Estimates, from a fitted model

Table. ML-estimated shear modulus [GPa].
Cu0.9975O0.0025: 48.4
Er0.05Tm0.95Sb: 40.4
AsO4Rh: 65
NbCo0.7712Ni0.1928: 78
Zn12GeSe3O23: 36.9
SrSbGaO4: 26.5
Al2BaDy2O7: 96
CuZr2RuSb2: 66
Mo0.824W1.236S3: 50
FeGa2O9Sm2Sn: 55
CGa2GdPt2: 59
Ho0.6Dy0.4: 24.6
Y2Zr2O7: 92
Se0.2Li0.8: 17.6
AlH3Ti4: 71
Mg2S4Si: 32.6